Compound	Symmetry	Method	Hole-polaron binding energy E_b [meV]
LaTeCl	P4/nmm, No. 129	ML-r2SCAN+rVV10 and r2SCAN	34
Ba₃SbN	P6₃/mmc, No. 194	ML-r2SCAN+rVV10 and r2SCAN	29
Na₄MoO₂N₂	P-1, No. 2	ML-DFT (r2SCAN)	336
Sr₈Ca₃Mg₄Se₁₅	R3, No. 146	ML-r2SCAN+rVV10 and r2SCAN	74